crystal, symmetry, theory, compression modulus [GPa]
tetragonal Sc3C4, P4/mmm, ML-r2SCAN, 140
cubic RbBaHgSb, F-43m, ML-r2SCAN, 22.9
tetragonal KZn2Fe4Pt3Au5, P-4m2, ML-r2SCAN, 90
orthorhombic La2Ru5Fe4, Fmmm, ML-r2SCAN, 137
triclinic Ba4LuYGa2O10, P-1, ML-r2SCAN, 99
orthorhombic AlHf2O3, Pmmn, ML-r2SCAN, 179
monoclinic Be3Cu4RuPtAu8, C2, ML-r2SCAN, 167
tetragonal La2Y3Se4, I4, ML-r2SCAN+rVV10, 74
orthorhombic SrPd5Bi2, Immm, ML-r2SCAN, 90
VAg5, Cmmm, ML-r2SCAN, 104
monoclinic Rb2Mn3O4, C2/c, ML-r2SCAN+U, 58
rhombohedral TlYTe2, R-3m, ML-r2SCAN, 33.2
MgPdPtLi, F-43m, ML-r2SCAN, 115
monoclinic Cs2Ti6O13, C2/m, ML-r2SCAN, 108
monoclinic Al3Si7C, Pm, ML-PBEsol, 93
rhombohedral Al2Bi4B2P2O17, R-3, ML-r2SCAN, 131